Properties predicted by machine learning (not first-principles results).

compound & space group & theory & σ$_{abs}$/V for a small spherical nanoparticle in water at λ = 400–700 nm [μm²/μm³] \\
\hline
La$_2$PdSi & P2$_1$/m & ML-r2SCAN & 18.0 \\
Zr$_2$Nb$_4$BiRu & Pmm2 & ML-r2SCAN & 11.2 \\
Hf3TaGa2 & P4/mmm & ML-r2SCAN & 12.7 \\
MoIrP$_2$ & P6$_3$/mmc & ML-r2SCAN & 10.4 \\
CaLaAuRh & F-43m & ML-r2SCAN & 21.1 \\
Sc4RuAg3 & P4/mmm & ML-r2SCAN & 22.1 \\
NbCo$_7$ & Fm$\bar{3}$m & ML-r2SCAN & 9.5 \\
BaSc3Te6 & C2/m & ML-r2SCAN & 9.9 \\